According to ML-DFT-r2SCAN, K2PoF6 (space group P-3m1) has a formation energy from the elements of -2.71 eV atom⁻¹. According to ML-r2SCAN+rVV10, monolayer WSSe (S side down) on IrTe2 has an unrelaxed work of separation W_sep of 0.31 J m⁻². According to ML-DFT-r2SCAN, the (103) face of Ba2IrO4 (space group I4/mmm) has a vacuum work function of 3.85 eV. According to ML-DFT-HSE06, melt-quenched amorphous Ge0.43Se0.27Si0.22S0.08 (remark: a learned potential made the glass) has a predicted band gap E_g excluding band-tail states of 1.76 eV. At the ML-DFT-r2SCAN level, InGaBr4 (space group P2/c) shows a r2SCAN high-frequency relative permittivity of 3.73. According to ML-DFT-r2SCAN, the (110) face of La2WGa (space group Fm-3m) has a surface energy per unit area of 0.74 J m⁻². According to ML-DFT-r2SCAN, Ti2Tc3Ga3 (space group Pmmm) has an incompressibility of 186 GPa. According to an ML model of the study of adsorption in HSE06 (starting from r2SCAN's structures), the (001) face of FrAs3O8 (space group Pmmn) has a HSE06 adsorption energy of F of 2.35 eV. According to an ML model of a dielectric-dependent hybrid with spin–orbit coupling, the β-AlGaO3/β-Al0.5In0.25Ga1.25O3 interface, (−201) orientation, at the in-plane lattice constant of β-Al0.75Ga1.25O3 (remark: this method failed a lab check) has a valence-band edge of β-AlGaO3 above that of β-Al0.5In0.25Ga1.25O3 of -0.41 eV. According to ML-r2SCAN+rVV10, melt-quenched amorphous Sn0.71Al0.29O1.86 (remark: a learned potential made the glass) has an energy of formation from the elements of -2.10 eV atom⁻¹. At the ML-r2SCAN with HSE06 band edges level, the NbGa3/GaN(10-10) metal-semiconductor junction (remark: this method failed a lab check) shows an n-SBH of 0.80 eV. According to ML-DFT-HSE06, a vacancy on the oxygen sublattice (V_O) in AlTaO4 (space group Pnc2) (remark: further charges may be stable) has a (0/1+) level relative to the valence band maximum of 4.35 eV.